Estimated by a model fitted to DFT

monoclinic MoTe₂(001) deposited on BaHCl(001) / ML-estimated r²SCAN+rVV10 (remark: this method failed a lab check: work of separation) / work of separation: 0.23 J/m²
BaO₂(001) deposited on NaAlF₄(010) / ML-estimated r²SCAN+rVV10 / work of separation: 0.35 J/m²
HfIr₃(100) deposited on TiC(100) / ML-estimated r²SCAN+rVV10 / work of separation: 3.98 J/m²
P-4m2 InGaSb2(100) [zincblende (110)] on R-3m RbYS2(10-14) / ML-estimated r²SCAN+rVV10 / work of separation: 0.41 J/m²
Y₃Ge₄(001) deposited on ZrRh₃(110) / ML-estimated r²SCAN+rVV10 / work of separation: 4.21 J/m²
Ti(0001) deposited on Na₂O(111) / ML-estimated r²SCAN+rVV10 (remark: this method failed a lab check: work of separation) / work of separation: 1.06 J/m²
R-3m Ti8C5(01-15) on P4/nmm Ta2Se(001) / ML-estimated r²SCAN+rVV10 / work of separation: 1.14 J/m²
Y(0001) on Ni2B(101) (CuAl2 structure) / ML-estimated r²SCAN+rVV10 (remark: this method has passed no lab check, and failed one on pairs that react) / work of separation: 4.21 J/m²
P63/mmc WSe2(0001) on Pnnm InS(010) / ML-estimated r²SCAN+rVV10 / work of separation: 0.25 J/m²
Zr₅Te₄(110) deposited on PdHg(101) / ML-estimated r²SCAN+rVV10 / work of separation: 1.36 J/m²
cubic CdSe(110) deposited on RuSb₂(110) / ML-estimated r²SCAN+rVV10 / work of separation: 0.53 J/m²
C2/c LiTa3O8(110) on P21/c TaON(100) / ML-estimated r²SCAN+rVV10 / work of separation: 0.94 J/m²